- a-HfO2 with a HfOs overlayer: ML-r²SCAN (remark: a learned potential made the glass; this method failed a lab check) effective work function (EWF) 3.68 eV
- amorphous Si0.9B0.1O1.95: ML-r2SCAN+rVV10 (remark: a learned potential made the glass) formation energy per atom -2.93 eV atom⁻¹
- amorphous La53Sb37Sc10 oxide: ML-HSE (remark: a learned potential made the glass) predicted Eg including tail states 4.45 eV
- amorphous Ge0.11Se0.63S0.26: ML-r2SCAN+rVV10 (remark: a learned potential made the glass) elastic modulus (E) 11.3 GPa
- monoclinic Hf2S3 (P2_1/m, #11): ML-r2SCAN+rVV10 incompressibility 82 GPa
- NbSe2/ML α-In2Se3 (octahedral In down) junction: ML-r2SCAN+rVV10 with HSE06 band edges (remark: this method failed a lab check) n-type Schottky barrier height 0.34 eV
- monoclinic FMoO4Tm (C2/m, #12), interstitial hydrogen: ML-HSE (remark: further charges may be stable; 4f levels left out) trap level Et − Ev (0/-1) 5.00 eV
- tetragonal AlIn4LiSe8 (P-42m, #111): ML-r2SCAN+rVV10 electron effective mass m* 0.203 mₑ
- Al12V8In (P-4m2): ML-r²SCAN formation energy -0.23 eV atom⁻¹
- tetragonal Ba2MnO6U (I4/m, #87), (001) face: ML-r²SCAN surface energy 0.90 J/m2
- trigonal CsInO8S2 (P-3, #147): ML-HSE predicted energy gap 6.25 eV
- P42/nmc HfO2(100) on C2/c AlO2(111): ML-r2SCAN+rVV10 with HSE06 band edges barrier height for holes going from HfO2 to AlO2 -0.24 eV
- trigonal O8SnSrV2 (P321, #150): ML-r²SCAN static εr 10.1
- trigonal CCr2S2 (P-3m1, #164), neutral vacant carbon site, in the carbon-rich limit: ML-r2SCAN+rVV10 E_form 0.78 eV
- Ni (001) bonded to V-ended V3Si (111) (A15 structure): ML-r2SCAN+rVV10 (remark: this method failed a lab check) separation work 4.74 J/m2
- Na2Li6CuSi4Ag3O16 (P2): ML-HSE predicted energy gap 1.48 eV